Surrogate-model predictions for real and hypothetical materials

ML-r2SCAN+rVV10 run on MnSiN2 [I-42d], (001) surface finished: ionization potential = 4.8 eV
ML-r2SCAN+U+rVV10 run on La2Co(SeO3)4 [P21/c], (100) surface finished: ionization potential = 6.4 eV
ML-r2SCAN run on Li1 Mg1 Sb1 [F-43m, #216], (111) surface plane finished: ionization potential = 3.9 eV
ML-r2SCAN+rVV10 run on Al1 Ni1 S4 Sc1 [Pnma, #62], (100) surface plane finished: ionization potential = 6.3 eV
ML-r2SCAN run on Ba2SrNa2Ta2N6 [C2/c], (11-1) surface finished: ionization potential = 2.5 eV
ML-r2SCAN run on In10 Mg1 S6 Se10 [R3m, #160], (0001) surface plane finished: ionization potential = 6.3 eV
ML-r2SCAN run on Ag2RbTaO4 [R-3], (14-50) surface finished: ionization potential = 4.9 eV
ML-r2SCAN+rVV10 run on Ba2 F6 Hg1 [Immm, #71], (010) surface plane finished: ionization potential = 7.5 eV
ML-r2SCAN+U run on Cu1 Ni4 O32 Sr3 Te8 [P-1, #2], (001) surface plane finished: ionization potential = 5.9 eV
ML-r2SCAN+rVV10 run on Br2 O2 Ta1 [C2/m, #12], (011) surface plane finished: ionization potential = 7.1 eV
ML-r2SCAN run on Ac2O3 [Pccn], (110) surface finished: ionization potential = 4.3 eV
ML-r2SCAN+rVV10 run on C10H9N3OS [P-1, #2], (111) surface plane finished: ionization potential = 5.5 eV
ML-r2SCAN run on O1 Sr1 [P6_3/mmc, #194], (11-24) surface plane finished: ionization potential = 3.4 eV
ML-r2SCAN+rVV10 run on Bi1 Li1 Mg6 Te8 [Imm2, #44], (010) surface plane finished: ionization potential = 5.6 eV
ML-r2SCAN run on Mg1 Rb2 S4 Sn1 [I-42m, #121], (110) surface plane finished: ionization potential = 3.8 eV
ML-r2SCAN+U+rVV10 run on N16 O56 Pt1 Zr7 [P321, #150], (10-10) surface plane finished: ionization potential = 8.0 eV